Predictions of a model fitted to DFT

compound  method  remark  result
amorphous Sr$_{0.5}$Si$_{0.36}$Al$_{0.14}$O$_{1.43}$  ML-HSE  a learned potential made the glass  predicted gap with tail states 5.17 eV
amorphous Ge36Ti25Te24S15  ML-HSE  a learned potential made the glass  predicted gap without tail states 1.81 eV
amorphous Al$_{0.59}$Si$_{0.32}$Y$_{0.09}$O$_{1.66}$  ML-HSE  a learned potential made the glass  predicted gap with tail states 5.56 eV
amorphous GaLaO$_x$N$_y$ (Ga:La = 79:21, O:N = 91:9)  ML-HSE  a learned potential made the glass  predicted gap with tail states 3.95 eV
amorphous Si$_{0.59}$Sr$_{0.41}$O$_{1.59}$  ML-HSE  a learned potential made the glass  predicted gap with tail states 5.36 eV
amorphous Ga41Sb12S47  ML-r²SCAN+D3  a learned potential made the glass  predicted gap without tail states 1.87 eV
amorphous AlSiTaO$_x$N$_y$ (Al:Si:Ta = 48:46:6, O:N = 77:23)  ML-r²SCAN  a learned potential made the glass  predicted gap with tail states 3.31 eV
amorphous SiAlLaO$_x$N$_y$ (Si:Al:La = 41:33:26, O:N = 93:7)  ML-HSE  a learned potential made the glass  predicted gap with tail states 4.92 eV
amorphous Al$_{0.43}$Sr$_{0.3}$Si$_{0.27}$O$_{1.485}$  ML-HSE  a learned potential made the glass  predicted gap with tail states 5.22 eV
amorphous As$_{64}$Ge$_{21}$S$_8$Si$_7$  ML-r²SCAN+D3  a learned potential made the glass  predicted gap without tail states 1.34 eV
amorphous Si$_{0.68}$Mg$_{0.23}$Ta$_{0.05}$Y$_{0.04}$O$_{1.775}$  ML-HSE  a learned potential made the glass  predicted gap with tail states 5.47 eV
amorphous As$_{13}$Ge$_{36}$Se$_{51}$  ML-HSE  a learned potential made the glass  predicted gap without tail states 1.91 eV
amorphous Ge$_6$S$_{79}$Sb$_{15}$  ML-r²SCAN+D3  a learned potential made the glass  predicted gap without tail states 1.78 eV
amorphous Si54Ta37Y9 oxide  ML-HSE  a learned potential made the glass  predicted gap with tail states 5.10 eV
amorphous As$_{20}$Ga$_{15}$Ge$_{13}$Se$_{52}$  ML-HSE  a learned potential made the glass  predicted gap without tail states 2.12 eV
amorphous Ga$_{29}$Ge$_{15}$S$_9$Sb$_{34}$Si$_{13}$  ML-r²SCAN+D3  a learned potential made the glass  predicted gap without tail states 1.31 eV